Output of a DFT surrogate for materials that may not exist (not calculations):

| crystal | space group | system | theory | remark | result |
|---|---|---|---|---|---|
| La3Sc5O12 | Ia-3d | hydrogen at an interstitial site (H_i) | an ML model of the study of a defect (r2SCAN, against HSE06's band edges) | further charges may be stable | defect formation energy at mid-gap under the most favorable growth conditions 0.66 eV |
| Ag2MgSnS4 | I-42m | magnesium-on-silver antisite defect (MgAg), in the growth that favours it most | ML-r2SCAN with HSE06 band edges | further charges may be stable | defect formation energy with EF halfway between the VBM and CBM 0.31 eV |
| MgF2 | Fm-3m | hydrogen at an interstitial site (H_i), in the growth that favours it most | ML-r2SCAN with HSE06 band edges | further charges may be stable | defect formation energy with EF halfway between the VBM and CBM 1.93 eV |
| InAs | F-43m | hydrogen at an interstitial site (H_i) | an ML model of the study of a defect (r2SCAN, against HSE06's band edges) | further charges may be stable | defect formation energy at mid-gap under the most favorable growth conditions 1.36 eV |